{"compound": "LaFe11Sc", "space_group": "C2/m", "method": "ML-r2SCAN", "energy of the lowest-lying plasmon [eV]": 10.1}
{"compound": "FeCoRhZn", "space_group": "F-43m", "method": "ML-r2SCAN", "energy of the lowest-lying plasmon [eV]": 13.7}
{"compound": "Ba3AlGa3Sn2", "space_group": "P-62m", "method": "ML-r2SCAN", "energy of the lowest-lying plasmon [eV]": 11.1}
{"compound": "CeIrSiN", "space_group": "P4/nmm", "method": "ML-r2SCAN", "energy of the lowest-lying plasmon [eV]": 16.1}
{"compound": "LaCuAl2Cr", "space_group": "I4mm", "method": "ML-r2SCAN", "energy of the lowest-lying plasmon [eV]": 13.6}
{"compound": "LaGa3Zn2", "space_group": "P6/mmm", "method": "ML-r2SCAN", "energy of the lowest-lying plasmon [eV]": 13.3}
{"compound": "ScAg2Ga2", "space_group": "P1", "method": "ML-r2SCAN", "energy of the lowest-lying plasmon [eV]": 12.3}
{"compound": "Ba4La2SiRh2", "space_group": "R3m", "method": "ML-r2SCAN", "energy of the lowest-lying plasmon [eV]": 8.6}
{"compound": "CuNiTe2", "space_group": "P-1", "method": "ML-r2SCAN", "energy of the lowest-lying plasmon [eV]": 17.3}
{"compound": "AgRuCo2", "space_group": "P4/mmm", "method": "ML-r2SCAN", "energy of the lowest-lying plasmon [eV]": 10.9}
{"compound": "Y2RuZnGe2", "space_group": "Pmc21", "method": "ML-r2SCAN", "energy of the lowest-lying plasmon [eV]": 15.7}
{"compound": "CoNiGa3", "space_group": "P4mm", "method": "ML-r2SCAN", "energy of the lowest-lying plasmon [eV]": 15.9}
{"compound": "ScBaCu2", "space_group": "I4/mmm", "method": "ML-r2SCAN", "energy of the lowest-lying plasmon [eV]": 9.8}
{"compound": "Sb2RuSi4", "space_group": "Cmcm", "method": "ML-r2SCAN", "energy of the lowest-lying plasmon [eV]": 18.5}
{"compound": "Ni3Rh4Ge", "space_group": "P4/mmm", "method": "ML-r2SCAN", "energy of the lowest-lying plasmon [eV]": 19.3}
{"compound": "Ca2LaAsN", "space_group": "P6/mmm", "method": "ML-r²SCAN+rVV10", "energy of the lowest-lying plasmon [eV]": 8.3}